## TaLuO4 (I41md), zirconium-for-lutetium substitution
ML-r²SCAN with HSE06 band edges results
remark: further charges may be stable
(-1/0) level relative to the valence band maximum: 4.7 eV

## NbAgCs2S4 (Fddd), antisite silver on the niobium sublattice
ML-HSE06 results
remark: further charges may be stable
(-1/0) level relative to the valence band maximum: 1.4 eV

## CdZnS2 (Pmn21), Co on Zn's site
ML-r²SCAN+rVV10 with HSE06 band edges results
remark: further charges may be stable
(-1/0) level relative to the valence band maximum: 2.7 eV

## GaInAg2Te4 (I-4), titanium-for-gallium substitution
ML-r²SCAN+rVV10 with HSE06 band edges results
remark: further charges may be stable
(-1/0) level relative to the valence band maximum: 1.1 eV

## LuTlTe2 (R-3m), magnesium-for-lutetium substitution
ML-r²SCAN+rVV10 with HSE06 band edges results
remark: further charges may be stable
(-1/0) level relative to the valence band maximum: 0.0 eV

## GeMoSe4 (P-1), antisite selenium on the germanium sublattice
ML-HSE06 results
remark: further charges may be stable
(-1/0) level relative to the valence band maximum: 1.0 eV

## WRb2O4 (C2/m), fluorine-for-oxygen substitution
ML-HSE06 results
remark: further charges may be stable
(-1/0) level relative to the valence band maximum: 5.3 eV

## LaEr3S6 (P21/m), S vacancy
ML-HSE06 results
remark: further charges may be stable; 4f levels left out
(-1/0) level relative to the valence band maximum: 2.3 eV

## GeSe2 (I41/acd), Cr on Ge's site
ML-HSE06 results
remark: further charges may be stable
(-1/0) level relative to the valence band maximum: 1.1 eV

## SnGeSeS (Pmn21), F on Se's site
ML-r²SCAN with HSE06 band edges results
remark: further charges may be stable
(-1/0) level relative to the valence band maximum: 1.0 eV

## H2SrO2 (I4/mmm), lithium-for-strontium substitution
ML-DD-RSH-CAM results
remark: further charges may be stable
(-1/0) level relative to the valence band maximum: 2.7 eV

## ScLiCs2As2 (Ibam), carbon-for-arsenic substitution
ML-DD-RSH-CAM results
remark: further charges may be stable
(-1/0) level relative to the valence band maximum: 1.3 eV

## Mg2Ge (Fm-3m), lithium-for-magnesium substitution
ML-r²SCAN with HSE06 band edges results
remark: further charges may be stable
(-1/0) level relative to the valence band maximum: 0.0 eV

## SiSeS (Cmmm), chromium-for-silicon substitution
ML-HSE06 results
remark: further charges may be stable
(-1/0) level relative to the valence band maximum: 1.2 eV

## Ba2TmNbO6 (Fm-3m), W on Nb's site
ML-HSE06 results
remark: further charges may be stable; 4f levels left out
(-1/0) level relative to the valence band maximum: 4.2 eV

## BaTe (Fm-3m), potassium-for-barium substitution
ML-r²SCAN+rVV10 with HSE06 band edges results
remark: further charges may be stable
(-1/0) level relative to the valence band maximum: 0.2 eV